Machine-learning estimates, not calculations

estimated HSE06 run on β-Ga2O3 (space group C2/m), extra N atom between lattice sites in the first coordination shell of Cd occupying one Ga site (remark: shallow levels aren't counted) finished: location of ε(+2/+1) above the valence band edge = 0.45 eV
estimated HSE06 run on wurtzite AlN, complex of an extra Li atom between lattice sites and B at a site normally held by Al at nearest-neighbour separation finished: binding energy with pair and constituents neutral = 0.68 eV
surrogate r2SCAN run on SiC, Ti interstitial [+2], 3C finished: migration barrier = 2.47 eV
surrogate HSE06 run on polar orthorhombic HfO2, W at a Hf site beside Li on the Hf site (remark: shallow levels aren't counted) finished: transition level above valence band (+3/+2) = 0.28 eV
ML-estimated HSE06 run on α-Al2O3, Y_Al-Fe_i pair (remark: shallow levels aren't counted) finished: ε(-1/-2) − E_V = 8.01 eV
surrogate HSE06 run on diamond, Cu on C's site next to interstitial C finished: binding energy evaluated at the conduction band's bottom = 1.89 eV
estimated r2SCAN run on In2O3, Pd_int in the +3 charge state, bixbyite finished: migration barrier = 1.24 eV
estimated r2SCAN run on Ag (space group Fm-3m), Pt migration by the vacancy mechanism, fcc, on Ag's site, paired with a vacancy of Ag finished: activation energy for migration = 0.87 eV
surrogate HSE06 run on SiGe, ordered as zinc blende (the real alloy is random), substitutional Ge on the Si site immediately neighbouring Cr at an interstitial site (remark: shallow levels aren't counted) finished: energy of the +1/0 transition below the conduction band bottom = 0.31 eV
ML-estimated HSE06 run on diamond-cubic Ge, Ni at an interstitial site as a nearest neighbour of a single B atom replacing Ge (remark: shallow levels aren't counted) finished: E(0/-1) − E_VBM = 0.12 eV
estimated HSE06 run on α-quartz SiO2, nearest-neighbour configuration of one Fe atom in place of a host Si atom and substitutional Mg on the Si site finished: binding energy (positive if they attract) (Fe_Si(0) + Mg_Si(+1) → Fe_Si–Mg_Si(+1)) = 1.59 eV
ML-HSE06 run on 2H-MoS2 (space group P63/mmc), Br occupying one S site directly beside a single Nb atom replacing Mo finished: binding energy (positive if they attract) (Fermi level at the conduction band's bottom) = 0.55 eV
ML-estimated HSE06 run on hexagonal La2O3 (space group P-3m1), Nb on La's site next to interstitial Fe (remark: shallow levels aren't counted) finished: E_C − ε(+3/+2) = 2.31 eV
ML-estimated HSE06 run on diamond cubic Si (space group Fd-3m), Ag occupying one Si site and the Si monovacancy side by side (remark: shallow levels aren't counted) finished: distance of the 0/-1 level below the conduction band = 0.73 eV
ML-predicted HSE06 run on wurtzite ZnO, -1 state of vacancy-mediated Fe_Zn (V_Zn partner) finished: migration barrier = 1.39 eV
ML-estimated HSE06 run on zinc-blende InP, O_P substitutional defect adjacent to the F-on-P substitution finished: pair binding energy at total charge +3 = -0.13 eV
surrogate HSE06 run on bixbyite Sc2O3, complex of an extra, interstitial Cl atom and a Sc atom at an interstitial site (remark: shallow levels aren't counted) finished: transition level above valence band (+4/+3) = 2.19 eV
ML-predicted r2SCAN run on ZnS, Pd_int, q = +1, zinc-blende finished: migration enthalpy = 0.31 eV
ML-HSE06 run on bixbyite Y2O3, complex of Sr substituting for Y and a vacancy on the O site finished: binding energy for E_F pinned at mid-gap = 0.89 eV
ML-predicted HSE06 run on CaF2 (space group Fm-3m), nearest-neighbor pair of a Nb_Ca substitution and I replacing a F atom finished: binding energy for I_F(+2) + Nb_Ca(+3) → I_F–Nb_Ca(+5) = -0.9 eV
surrogate HSE06 run on cubic BN, S_N-Li_i complex finished: pair binding energy (S_N(+1) + Li_i(+1) → S_N–Li_i(+2)) = -0.92 eV
estimated r2SCAN run on GaN, -3 state of Lu substituting Ga and migrating via a Ga vacancy, wurtzite finished: rate-limiting migration barrier = 2.46 eV
ML-predicted HSE06 run on wurtzite BeO (space group P63mc), Ba_Be-Ba_Be complex finished: binding energy with the Fermi level at the valence band's top = -0.3 eV
ML-predicted r2SCAN run on ZrO2, diffusing Al interstitials in the +3 charge state, tetragonal finished: migration barrier = 2.11 eV
ML-r2SCAN run on Ir (space group Fm-3m), interstitial He atoms, fcc finished: migration energy = 0.39 eV
ML-predicted HSE06 run on zircon, ZrSiO4, Te on O's site next to Zr on O's site (remark: shallow levels aren't counted) finished: ε(+1/0) − E_V = 4.07 eV
ML-predicted HSE06 run on zinc-blende GaAs, C-on-As substitution directly beside substitutional Mg on the Ga site finished: binding energy (positive if they attract) (between neutral defects) = -0.15 eV
surrogate r2SCAN run on SrTiO3, Te_O + V_O complex carrying total charge 0, tetragonal finished: rate-limiting migration barrier = 2.4 eV
surrogate HSE06 run on Hf0.5Zr0.5O2 in hafnia's polar orthorhombic form, with Hf and Zr in alternate (001) planes, complex of an yttrium atom occupying a zirconium site and a zirconium vacancy finished: binding energy with pair and constituents neutral = 0.87 eV